ML-DFT (r2SCAN) predicts that Li<sub>2</sub>Eu<sub>4</sub>Si<sub>3</sub>Sn<sub>3</sub> (P2, #3) has an interband contribution to ε<sub>2</sub> at 1.25 eV of 12.4.
ML-DFT (r2SCAN) predicts that ScTiPt2Sn2 (R3m) has an interband contribution to ε<sub>2</sub> at 1.25 eV of 4.88.
ML-DFT (r2SCAN) gives BaSc<sub>4</sub>In (Cmcm, #63) an interband contribution to ε<sub>2</sub> at 1.25 eV of 25.5.
ML-DFT (r2SCAN) predicts that MgAu<sub>2</sub>ZnAl (P3m1, #156) has an interband contribution to ε<sub>2</sub> at 1.25 eV of 10.1.